Machine-learning estimates, not calculations

We ran surrogate HSE06 on Be substituting for Al with a single Ta atom replacing Al as its nearest neighbour in wurtzite AlN (remark: shallow levels aren't counted) and found that its 0/-1 level, VBM-referenced is 4.91 eV.
When O replacing a N atom paired with a V_O vacancy in orthorhombic Si2N2O is calculated with estimated HSE06 (remark: shallow levels aren't counted), the ε(0/-1) referenced to the valence band edge is 4.44 eV.
We ran ML-predicted HSE06 on Sc on Si's site next to Ta on Si's site in β-Si3N4 (remark: shallow levels aren't counted) and found that its +1/0 thermodynamic level (from VBM) is 0.12 eV.
We ran surrogate HSE06 on zirconium on the carbon site next to a missing carbon atom in 4H-SiC (space group P63mc) (remark: shallow levels aren't counted) and found that its ε(+1/0) above the valence band maximum is 1.62 eV.
When the nearest-neighbour pair of one Mo atom in place of a host In atom and a single La atom replacing In in bixbyite In2O3 is calculated with estimated HSE06 (remark: shallow levels aren't counted), the +3/+2 level, VBM-referenced is 1.64 eV.
When a single Be atom replacing Ge paired with Zn substituting for Ge at nearest-neighbour distance in germanium is calculated with estimated HSE06 (remark: shallow levels aren't counted), the transition level above valence band (-3/-4) is 0.63 eV.
We ran ML-predicted HSE06 on Ag substituting for Al with a single Cl interstitial as its nearest neighbour in theta-Al2O3 (remark: shallow levels aren't counted) and found that its position of the -1/-2 level above the VBM is 3.62 eV.
We ran ML-estimated HSE06 on substitutional C on the Hf site next to interstitial Cu in monoclinic HfO2 (remark: shallow levels aren't counted) and found that its energy of the -1/-3 transition above the valence band top is 4.61 eV.